Task: estimate the ML-r2SCAN+rVV10 with HSE06 band edges result for Pnma SrCO$_{3}$(100) on Fd$\bar{3}$m Si(110).
Answer: valence band discontinuity ΔE$_{v}$ (positive if higher in SrCO$_{3}$) -3.99 eV

Task: estimate the ML-HSE06 + spin-orbit coupling result for the SiGe (Ge content 50%)/SiGe (Ge content 56.25%) heterojunction, strained to Si$_{0.4375}$Ge$_{0.5625}$ (001) (remark: this method failed a lab check).
Answer: conduction band discontinuity ΔE$_{c}$ (positive if higher in Si$_{0.4375}$Ge$_{0.5625}$) 0.06 eV

Task: estimate the ML-r²SCAN result for rhombohedral TaLiF$_{6}$ (R$\bar{3}$m, #166).
Answer: hole mass 5.2 m₀

Q: What does ML-r2SCAN+rVV10 give for the HfSi(111)–Ti(0001) interface (remark: this method failed a lab check)?
A: The work of separation W$_{sep}$ is 3.98 J m⁻².

Q: What does ML-r²SCAN give for CsTl(BH4)2 (R-3m)?
A: The formation enthalpy is -0.27 eV atom⁻¹.

Task: estimate the ML-r2SCAN+rVV10 result for rhombohedral AlHgAsTe (R3m, #160).
Answer: directionally averaged lattice thermal conductivity κ$_{l}$ at room temperature for a monoisotopic composition (Peierls–Boltzmann equation, r2SCAN) 2.13 W/m-K

Q: What does ML-HSE06 give for C8H8Br2 (P21/c)?
A: The estimated band gap is 4.49 eV.

Q: What does ML-r²SCAN give for tetragonal AlK$_{2}$H$_{4}$F (P4/mmm, #123)?
A: The hole mass is 1.05 m₀.